ML estimates for materials that may not exist (not first-principles results).

[ML-r²SCAN+rVV10] Hf(0001) coating on SnO2(110) (remark: this method failed a lab check): W_sep = 4.41 J m-2
[ML-r²SCAN+rVV10] Hf0.5Mg0.26Al0.24O0.65N0.65 glass (remark: a learned potential made the glass): Young's modulus = 156 GPa
[ML-r²SCAN on a learned potential's paths] Co3Al2Si in No. 164, Si vacancy migration, path: the easiest: migration energy ΔEm = 1.89 eV
[ML-r²SCAN with hybrid band edges] Ho0.6Si0.4O1.7 gate dielectric on 4H-SiC (remark: a learned potential made the glass; this method failed a lab check; 4f levels left out): CBM of the insulator relative to the semiconductor = 1.31 eV
[ML-r2SCAN] Sr6Ga2Tc3N13 in No. 5: shear elastic modulus = 35.8 GPa
[ML-r²SCAN+rVV10] orthorhombic HfSi2(010)/orthorhombic CaSc2O4(001) junction (remark: this method failed a lab check): W_sep = 1.71 J m-2
[ML-r²SCAN+rVV10 with HSE06 band edges] fcc Ag(100) contact to tetragonal LaOF(001) (remark: this method failed a lab check): Schottky barrier height for electrons = 3.41 eV
[ML-r2SCAN] Li3SrCuTe3 in No. 160: electronic part of the relative permittivity at the r²SCAN level = 6.09
[ML-r²SCAN+rVV10 with HSE06 band edges] tetragonal TiAlN2(001) [rock salt (100)] contact to tetragonal BiOF(001) (remark: this method failed a lab check): Schottky barrier height for electrons = 0.07 eV
[ML-r²SCAN with HSE06 band edges] LiCdP in P4/nmm, Li vacancy (remark: further charges may be stable): E(0/1−) - E_VBM = 0.00 eV
[ML-HSE06 on a learned potential's paths] Ga4Al5Sb9 in No. 119, Al vacancy migration, ion charge: 2, path: the easiest: migration energy ΔEm = 1.74 eV
[ML-r2SCAN] CaPbAlNbO6 in R3: formation energy from the elements = -2.81 eV atom⁻¹
[ML-r²SCAN with HSE06's shift] SiO2-Al2O3-CaO glass (27.7 mol% CaO and 15.6 mol% Al2O3, balance SiO2) (remark: a learned potential made the glass; this method failed a lab check): estimated Tauc bandgap Eg = 6.50 eV
[ML-r²SCAN, from the Fermi surface] Al6Co5Ru5 in No. 65: direction-averaged plasma frequency = 3.82 eV
[ML-r2SCAN] Li6O2Te in No. 62: hole effective mass = 1.19 m_0
[ML-r2SCAN] (001)-oriented Y3Bi2Se surface in No. 71: surface energy σ = 0.58 J m-2
[ML-HSE06 + SOC] GaAsP (P fraction 0.875)/AlGaAs (Al fraction 0.6875) heterostructure, coherently strained to (110)-oriented Al0.8125Ga0.1875As (remark: this method failed a lab check): VBM of the first layer relative to the second layer = 0.13 eV
[ML-r2SCAN] ZnO-SnO2-Ga2O3 glass (32 mol% SnO2 and 14.3 mol% Ga2O3, balance ZnO) (remark: a learned potential made the glass): static relative permittivity = 13.6
[ML-r²SCAN with HSE06 band edges] Be4HfN4 in No. 13, vanadium-for-Hf substitution (remark: further charges may be stable): E(0/1−) - E_VBM = 1.97 eV
[ML-r²SCANh] Zn2Si2BAs5 in No. 58: high-frequency dielectric constant = 10.6
[ML-r2SCAN] BaCa2O3 in No. 1: ε(0) = 20.4
[ML-r2SCAN] Ga in I4/mmm, dilute Ir solute: solution enthalpy referenced to the pure solute element = -0.63 eV
[ML-r2SCAN] SrAg2S2 in I41/amd, neutral S vacancy, S-rich: defect formation enthalpy ΔHf = 2.53 eV
[ML-r2SCAN] crystalline TaWN2 electrode on HfO2 (remark: a learned potential made the glass): ideal work of separation with unrelaxed surfaces = 1.36 J m-2